compound, symmetry, theory, ΔHf [eV atom⁻¹]
trigonal Er2AgGa3, P3m1, ML-r2SCAN, -0.65
Sr4Sb2Se, I-42d, ML-r2SCAN+rVV10, -1.57